Note: every value here is a machine-learned estimate of the named method's result; none was calculated or measured. Some random noise has been added.

The estimated HSE06 value of the pair dissociation energy (energy needed to split the neutral pair into isolated neutral defects) for InGaZnO4 (P2/m) containing interstitial Ta and substitutional P on the O site as nearest neighbours is 3.3 eV.
The table lists the estimated HSE06 binding energy (neutral pair relative to its separate neutral parts, positive if bound) for the V_P defect and an interstitial Au atom side by side in GaP (F-43m) as 4.1 eV.
With exchange and correlation described by estimated HSE06, the defect-pair binding energy (all species neutral, positive for attraction) for an empty W lattice site adjacent to one Li atom in an interstitial position in WS2 (P63/mmc) is 1.9 eV.
With estimated r2SCAN, the work of separation for Tl(0001) on W2C(111) (ζ-Fe2N structure) with an amount of F equivalent to 0.86 ML trapped beneath the film (remark: not checked against measurements) is 0.5 J/m2.
The short answer is that the estimated r2SCAN bulk-to-interface transfer energy (dopant energy at the best interface site minus that in the semiconductor) for one N atom in an interstitial position at the plane of contact between W and Si(111) (remark: an idealized interface) is -2.0 eV.
This section concerns the Hf interstitial and interstitial vanadium on neighbouring sites in Al2O3 (C2/m), whose neutral-pair binding energy in estimated HSE06 is 0.60 eV.
The short answer is that the estimated HSE06 neutral binding energy (referenced to the two isolated neutral defects, positive if pairing is favoured) for a pair of adjacent defects in rutile GeO2 comprising one Ag atom in an interstitial position and Cl substituting for O is 0.15 eV.
The predicted defect-pair binding energy for substitutional P on the Mo site and the vanadium interstitial side by side in MoS2 (P63/mmc) (remark: all defects neutral), using estimated HSE06, is about 3.6 eV.
The estimated r2SCAN best-site segregation energy for C substituting for Si at the plane of contact between Nb6C5 and Si(111) (remark: an idealized interface) is -1.40 eV.
We report the estimated HSE06 complex binding energy (sum of the two neutral formation energies minus that of the neutral pair) for the Mo interstitial immediately neighbouring the Al_i defect in Ge as 0.86 eV.
Next is SiGe (F-43m) containing Zn at an interstitial site and substitutional B on the Si site as nearest neighbours (remark: all defects neutral), where estimated HSE06 puts the binding energy at 1.5 eV.
With exchange and correlation described by estimated r2SCAN+rVV10, the interfacial work of separation for the Nb(110)/anti-CdI2-type Ta2C(0001) junction incorporating C at a coverage of 1/4 ML (remark: this method has passed no lab check, and failed one on pairs that react) is about 5.8 J/m2.
In the case of Zn occupying one Si site at the interface that Si(001) forms with PtSn2 (remark: an idealized interface), the segregation energy (final minus initial energy as the dopant leaves the semiconductor interior for the best interface site) from estimated r2SCAN is -2.3 eV.
In estimated r2SCAN+rVV10, the relaxed film-substrate work of separation associated with the Pt(111)/GeO2(110) (rutile structure) boundary decorated with an amount of S equivalent to 0.42 ML (remark: this method failed a lab check: a work of adhesion's change between two substrates) is about 0.4 J/m².
